* triclinic C₂₂H₃₀O₆S₂ (#2): ML-r2SCAN+rVV10 electron effective mass 6.3 m_e
* TiTaVO6 (P42nm), (101) surface: ML-r2SCAN valence band maximum below the vacuum level 5.05 eV
* melt-quenched amorphous Al₂O₃–CaO–GeO₂ (72.4 mol% Al₂O₃, 15.5 mol% CaO, 12.1 mol% GeO₂): ML-r2SCAN with HSE06's shift (remark: a learned potential made the glass; this method failed a lab check) estimated band gap energy by the Tauc method 5.14 eV
* trigonal Hf₂Zr₂C₃Bi₂ (#164): ML-PBEsol + SOC ρ(300 K) 17.4 uOhm cm
* tetragonal scandium nickel iridium silicide (Sc₂Ni₃IrSi₄) (#99), (112)-oriented surface: ML-r2SCAN E_ad of F using r²SCAN -1.75 eV
* Y2Ir2Sn (P4/mbm): ML-PBEsol ΔH_f -0.76 eV atom⁻¹
* cubic LaMg intermetallic (#221), neutral magnesium vacancy, under magnesium-rich conditions: ML-r2SCAN defect formation energy 1.26 eV
* Ra2ScTaO6 (P-3m1): ML-PBE0 optical dielectric constant 4.17
* Tl2IBrO2 (Pbam): ML-r2SCAN+rVV10 ΔH_f -0.63 eV atom⁻¹
* anti-Ruddlesden–Popper Bi₂Ca₄O, oxygen-on-bismuth antisite defect: ML-r2SCAN+rVV10 with HSE06 band edges (remark: further charges may be stable) E(+/0) - E_VBM 1.09 eV
* tetragonal Al₂HgSiSb₄ (#121), (102)-oriented surface: ML-r2SCAN valence band maximum below the vacuum level 4.96 eV
* rhombohedral silver gold sulfide (Ag₃AuS₂) (#155): ML-r2SCAN (remark: without LO-TO splitting) highest optical phonon frequency at Γ 340 1/cm